# Learned estimates of DFT results for real and hypothetical materials

ML-hybrid DFT (HSE06) predicts that Ir₂TaO₅N (I4₁md) has a predicted band gap of 0.66 eV.
ML-hybrid DFT (HSE06) gives K2Ag2HfSe4 (C222) a predicted band gap of 2.49 eV.
ML-hybrid DFT (HSE06) predicts that K₂In₂SiTe₅S₃ (I4/mcm) has a predicted band gap of 1.77 eV.
ML-hybrid DFT (HSE06) predicts that LiZn₂BO₄ (I4̄2d) has a predicted band gap of 4.64 eV.
ML-hybrid DFT (HSE06) gives Sr₄Ca₄InIrO₁₂ (Fm3̄m) a predicted band gap of 1.43 eV.
ML-hybrid DFT (HSE06) predicts that K₂RbCa₆Al₃Te₁₂ (Pnma) has a predicted band gap of 2.60 eV.
ML-hybrid DFT (HSE06) gives KNaLa₂Cd₂Te₃Se₃ (F222) a predicted band gap of 2.11 eV.
ML-hybrid DFT (HSE06) predicts that RuS₂ (ruthenium disulphide) (P1̄) has a predicted band gap of 1.61 eV.
ML-HSE06+D3 predicts that FeC₂Se₂O₆F₆ (R3̄) has a predicted band gap of 3.44 eV.
ML-hybrid DFT (HSE06) gives La₄InSbN (Cmcm) a predicted band gap of 0.00 eV.
ML-hybrid DFT (HSE06) predicts that LaHoH₂Cl₄ (C2) (remark: 4f levels left out) has a predicted band gap of 5.37 eV.
ML-hybrid DFT (HSE06) gives Mn₂As₂SBr₁₂ (C2/m) a predicted band gap of 2.68 eV.